Learned estimates of DFT results for real and hypothetical materials (not calculations):

| compound | symmetry | theory | resistivity × MFP, worst axis [×10⁻¹⁶ Ω m²] |
|---|---|---|---|
| Co3Cu3Ag4Se14 | P2/m | ML-r2SCAN meta-GGA | 43.2 |
| Hf3VO | Cmcm | ML-r2SCAN meta-GGA | 40.5 |
| CrFePt2 | Amm2 | ML-r2SCAN meta-GGA | 24.4 |
| Ti4ZrAg | P4/mmm | ML-r2SCAN meta-GGA | 21.7 |
| Ta3Nb6GaSiGe | P4/mmm | ML-r2SCAN meta-GGA | 12.2 |
| Sr2Fe3ZnGe4 | P-4m2 | ML-r2SCAN meta-GGA | 82 |
| Ni5B4Sb3P9Pd15 | P6_3/mcm | ML-r2SCAN meta-GGA | 35.2 |
| CaAu3In4 | P4/mmm | ML-r2SCAN meta-GGA | 17.3 |
| Tm2PdCuZn4 | Amm2 | ML-r2SCAN meta-GGA | 22.1 |
| SrNb9Al2 | I41/amd | ML-r2SCAN meta-GGA | 23.0 |
| InTi5Ga6 | C2/m | ML-r2SCAN meta-GGA | 28.5 |
| Sc8BiAs3S4 | R-3m | ML-r2SCAN meta-GGA | 22.7 |
| La3Cu4Sn4 | Immm | ML-r2SCAN meta-GGA | 59 |
| BaCu2Si2 | I4/mmm | ML-r2SCAN meta-GGA | 14.7 |
| Ca2Au5Ge2 | P4/mmm | ML-r2SCAN meta-GGA | 17.8 |
| U4Cu2W2AuN6 | P-3m1 | ML-r2SCAN meta-GGA | 82 |